Output of a DFT surrogate (not simulated directly):

Compound	Functional	Remark	Result
amorphous Ta51Si49 oxynitride with 12% N	ML-HSE06	a learned potential made the glass	estimated band gap including tail states 3.90 eV
Se-Sb-Te-As glass (29 at.% Sb, 17 at.% Te and 15 at.% As, balance Se)	ML-r2SCAN+D3	a learned potential made the glass	estimated E$_{gap}$ (excl. tail states) 1.29 eV
silicon yttrium titanium oxide glass (Y/(Si+Y+Ti) = 0.24, Ti/(Si+Y+Ti) = 0.21)	ML-r²SCAN	a learned potential made the glass	estimated band gap including tail states 3.36 eV
S-Se-Si-Te glass (27 at.% Se, 20 at.% Si and 10 at.% Te, balance S)	ML-HSE06	a learned potential made the glass	estimated E$_{gap}$ (excl. tail states) 2.50 eV
S-Ge-Se-Si glass (18 at.% Ge, 7 at.% Se and 6 at.% Si, balance S)	ML-r2SCAN+D3	a learned potential made the glass	estimated E$_{gap}$ (excl. tail states) 2.39 eV
silicon magnesium oxide glass (Si$_{0.9}$Mg$_{0.1}$O$_{1.9}$)	ML-r²SCAN	a learned potential made the glass	estimated band gap including tail states 4.81 eV
S-As-Se-Ge glass (16 at.% As, 14 at.% Se and 8 at.% Ge, balance S)	ML-r2SCAN+D3	a learned potential made the glass	estimated E$_{gap}$ (excl. tail states) 2.13 eV
gallium magnesium titanium oxide glass (Mg/(Ga+Mg+Ti) = 0.34, Ti/(Ga+Mg+Ti) = 0.15)	ML-HSE06	a learned potential made the glass	estimated band gap including tail states 4.42 eV
silicon scandium oxide glass (Si$_{0.84}$Sc$_{0.16}$O$_{1.92}$)	ML-r²SCAN	a learned potential made the glass	estimated band gap including tail states 4.58 eV
aluminum silicon yttrium tantalum oxide glass (Si/(Al+Si+Y+Ta) = 0.23, Y/(Al+Si+Y+Ta) = 0.22, Ta/(Al+Si+Y+Ta) = 0.06)	ML-HSE06	a learned potential made the glass	estimated band gap including tail states 5.44 eV
amorphous Sb16Si22Se40S22	ML-HSE06	a learned potential made the glass	estimated E$_{gap}$ (excl. tail states) 2.63 eV
YSiMgON glass (23.1 at.% Y, 12.2 at.% Si, 8.3 at.% Mg, 35 at.% O and 21.5 at.% N)	ML-r²SCAN	a learned potential made the glass	estimated band gap including tail states 2.99 eV
amorphous Se47Y47Sc6 oxide	ML-HSE06	a learned potential made the glass	estimated band gap including tail states 4.59 eV
amorphous Sb25Ge17S58	ML-r2SCAN+D3	a learned potential made the glass	estimated E$_{gap}$ (excl. tail states) 1.92 eV
Te-Al-Se-Ge glass (29 at.% Al, 23 at.% Se and 7 at.% Ge, balance Te)	ML-HSE06	a learned potential made the glass	estimated E$_{gap}$ (excl. tail states) 1.90 eV
Se-Ga glass (21 at.% Ga, balance Se)	ML-r2SCAN+D3	a learned potential made the glass	estimated E$_{gap}$ (excl. tail states) 1.30 eV
Te-Ge-As glass (13 at.% Ge and 11 at.% As, balance Te)	ML-r2SCAN+D3	a learned potential made the glass	estimated E$_{gap}$ (excl. tail states) 0.95 eV
silicon scandium oxide glass (Si$_{0.8}$Sc$_{0.2}$O$_{1.9}$)	ML-r²SCAN	a learned potential made the glass	estimated band gap including tail states 4.47 eV
SiSrScON glass (19 at.% Si, 12.4 at.% Sr, 9.9 at.% Sc, 45.8 at.% O and 12.9 at.% N)	ML-r²SCAN	a learned potential made the glass	estimated band gap including tail states 3.31 eV
amorphous As91Mg9 oxide	ML-r²SCAN	a learned potential made the glass	estimated band gap including tail states 3.16 eV
amorphous Si66Sr20Ti14 oxynitride with 29% N	ML-r²SCAN	a learned potential made the glass	estimated band gap including tail states 2.29 eV
amorphous As87Y13 oxynitride with 39% N	ML-r²SCAN	a learned potential made the glass	estimated band gap including tail states 2.49 eV
silicon strontium titanium oxide glass (Sr/(Si+Sr+Ti) = 0.31, Ti/(Si+Sr+Ti) = 0.13)	ML-HSE06	a learned potential made the glass	estimated band gap including tail states 4.65 eV
silicon scandium tantalum oxide glass (Sc/(Si+Sc+Ta) = 0.39, Ta/(Si+Sc+Ta) = 0.11)	ML-HSE06	a learned potential made the glass	estimated band gap including tail states 5.38 eV